## body-centered cubic K(100) covered by B32 LiGa(100)
ML-r²SCAN+rVV10 results
remark: this method failed a lab check
work per unit area to separate the interface into two free surfaces: 0.77 J/m^2

## orthorhombic InPO4(112) covered by orthorhombic ScAlN2(110) [wurtzite (10-10)]
ML-r²SCAN+rVV10 results
remark: this method failed a lab check
work per unit area to separate the interface into two free surfaces: 1.87 J/m^2

## orthorhombic Ba2ZnBi2(010) covered by rhombohedral Ca2PI(0001)
ML-r²SCAN+rVV10 results
remark: this method failed a lab check
work per unit area to separate the interface into two free surfaces: 0.26 J/m^2

## Fd-3m ZrW2(111) on Fmmm Cs2P3(001)
ML-r²SCAN+rVV10 results
remark: this method failed a lab check
work per unit area to separate the interface into two free surfaces: 0.93 J/m^2